Estimated by a model fitted to DFT

Q: What does ML-r2SCAN+rVV10 give for Cmc21 MoP2(111) on I4/mmm MoSi2(110)?
A: The work per unit area to separate the interface into two free surfaces is 2.97 J m⁻².

Q: What does ML-r2SCAN+rVV10 give for a bcc W (111)/trigonal Sc$_2$C (01$\bar{1}$1) junction?
A: The work per unit area to separate the interface into two free surfaces is 3.37 J m⁻².

Q: What does ML-r2SCAN+rVV10 give for a trigonal SiTe$_2$ (0001)/rhombohedral SnSb$_2$Te$_4$ (0001) junction (remark: this method failed a lab check: work of separation)?
A: The work per unit area to separate the interface into two free surfaces is 0.23 J m⁻².

Q: What does ML-r2SCAN+rVV10 give for P-3m1 HfTe2(0001) on P63/mmc Tc(0001)?
A: The work per unit area to separate the interface into two free surfaces is 1.37 J m⁻².